Machine-learning estimates, not calculations

ML-estimated r²SCAN+rVV10 gives Pm-3m ThTe(111) on Im-3m K(110) an ideal work of separation (W_sep) of 0.62 J m⁻².

ML-estimated r²SCAN+rVV10 predicts that cubic CdTe(111)B with a cubic ThN(111) overlayer (remark: this method failed a lab check: work of separation) has an ideal work of separation (W_sep) of 1.76 J m⁻².

ML-estimated r²SCAN+rVV10 gives monoclinic Pt6Si5(001) with a hexagonal LaCu2(10-11) overlayer an ideal work of separation (W_sep) of 2.86 J m⁻².

ML-estimated r²SCAN+rVV10 gives trigonal CaZn2P2(0001) with a hexagonal WC(10-10) overlayer (remark: this method failed a lab check: work of separation) an ideal work of separation (W_sep) of 1.37 J m⁻².